Estimates, from a fitted model

Columns: ML-estimated Young's modulus E [GPa]; ML-estimated melting point [K]; ML-estimated volume per atom [Å^3]
Fe6N = 168, 1400, 11.2
Ca2Cu2Nd2O11Zr2 = 185, 2000, 12.4
La0.46Ho2.54NbO7 = 194, 2300, 13.4
Ta2PtN = 312, 2400, 13.5
Cu0.93Ga0.07 = 137, 1200, 11.9
YV3O9 = 73, 1300, 14.1
Hf2V8B9N = 460, 2800, 10.0
TiV2Ga4 = 220, 1500, 14.8